Surrogate-model predictions

Crystal	Symmetry	System	Theory	Remark	Result
3C-SiC	F-43m	Cu substituting for C beside B at a Si site	surrogate HSE06	shallow levels aren't counted	0/-1 thermodynamic level below the CBM 0.94 eV
polar orthorhombic HfO2	-	Ni_i interstitial beside Si substituting for Hf	surrogate HSE06	shallow levels aren't counted	energy of the -2/-3 transition below the conduction band bottom 0.46 eV
β-Si3N4	-	Mn on Si's site next to Si on N's site	ML-predicted HSE06	shallow levels aren't counted	+2/+1 level below the conduction band minimum 4.67 eV
zinc-blende GaAs	-	Be on Ga's site next to Nb on Ga's site	estimated HSE06	shallow levels aren't counted	transition level below conduction band (0/-1) 0.37 eV
2H-WS2	P63/mmc	nearest-neighbor pair of Be at a W site and substitutional Ag on the W sublattice	surrogate HSE06	shallow levels aren't counted	transition level below conduction band (-1/-2) 0.66 eV